ML-r2SCAN meta-GGA predicts that amorphous Al70Mo20Ca10 oxynitride with 17% N (remark: a learned potential made the glass) has a DC dielectric constant of 11.4.
ML-r2SCAN+rVV10 predicts that Cu2Sc2PuO6 (copper scandium plutonium oxide) (space group No. 12) has an E_f of -2.80 eV/atom.
ML-r2SCAN meta-GGA predicts that In2VPO8 (space group No. 63) has a static dielectric constant ε_0 of 11.6.
ML-r2SCAN+rVV10 gives Sc8GeTe12 (space group P-3m1) (remark: without LO-TO splitting) a highest Γ-point phonon frequency of 258 cm^-1.
ML-r2SCAN meta-GGA predicts that a (001)-oriented SbPO5 surface (space group No. 19) (from the bulk band edges) has an ionization energy of 9.93 eV.
ML-r2SCAN meta-GGA gives amorphous Zr42Li30Al25Si3 oxide (remark: a learned potential made the glass) a DC dielectric constant of 15.0.
ML-r2SCAN meta-GGA gives Y2TaO5 (space group Pnma) a predicted VBM–CBM gap of 0.60 eV.
ML-r2SCAN meta-GGA predicts that amorphous Ta44Si37Y19 oxide (remark: a learned potential made the glass) has a ΔE_f of -3.10 eV/atom.
ML-r2SCAN+U gives CoCuAs2O7 (space group No. 1) an E_f of -1.31 eV/atom.
ML-HSE06 hybrid DFT predicts that V3CoSiBiO8 (space group No. 174) has a clamped-ion dielectric permittivity ε(∞) of 5.50.
ML-HSE06 hybrid DFT predicts that Rb3MnCuTe3 (rubidium manganese copper telluride) (space group No. 2) has a predicted VBM–CBM gap of 2.24 eV.
ML-r2SCAN with HSE06 band edges gives the AuPb2/germanium (001) contact (remark: this method failed a lab check) an electron barrier height of 0.67 eV.
ML-r2SCAN, quasi-harmonic to first order predicts that HgPbBaO2I2 (space group No. 8) has a direction-averaged linear expansion coefficient α_L(300 K) computed with the r2SCAN functional of 18.6 ×10⁻⁶ K⁻¹.
ML-r2SCAN+rVV10 with HSE06 band edges gives the zinc (0001)–tin monosulfide monolayer interface (remark: this method failed a lab check) an electron barrier height of 0.89 eV.
ML-r2SCAN meta-GGA gives RePa2NaO2F11 (space group No. 63) a predicted VBM–CBM gap of 1.35 eV.
ML-r2SCAN+rVV10 predicts that MgZn2BeS4 (magnesium zinc beryllium sulfide) (space group No. 7) has a conduction-band effective mass of 0.268 mₑ.
ML-r2SCAN+rVV10 predicts that Nb42Bi41Se17 glass (at.%) (remark: a learned potential made the glass) has an energy of formation of -0.08 eV/atom.
ML-RPBE gives the (110) face of PtPb2 intermetallic (space group No. 140) a RPBE E_ad(CO) of -0.80 eV.
ML-r2SCAN+rVV10 predicts that Pd2RuTe3 (palladium ruthenium telluride) (space group No. 194) has an E_f of -0.22 eV/atom.
ML-r2SCAN meta-GGA predicts that Zr5Pb3Se (zirconium lead selenide) (space group No. 193) has a shear modulus μ of 62 GPa.
ML-r2SCAN meta-GGA predicts that Li2C2 (lithium carbide) (space group No. 44) has a bulk modulus K of 46.8 GPa.
an ML model of a dielectric-dependent hybrid+SOC gives PbTiO3/LaGaO3 on PbZrO3(001) (remark: this method failed a lab check) an E_c(LaGaO3) - E_c(PbTiO3) of 1.76 eV.
ML-r2SCAN+rVV10 gives W61Zn39 glass (at.%, mass density 2.384 g cm⁻³) (remark: a learned potential made the glass) an E of 195 GPa.
ML-HSE06+SOC gives the Zn0.25Cd0.75S0.5Se0.5/In0.4375Ga0.5625As0.3125Sb0.6875 heterojunction on a (001) InP substrate (remark: this method failed a lab check) an E_c(In0.4375Ga0.5625As0.3125Sb0.6875) - E_c(Zn0.25Cd0.75S0.5Se0.5) of 0.26 eV.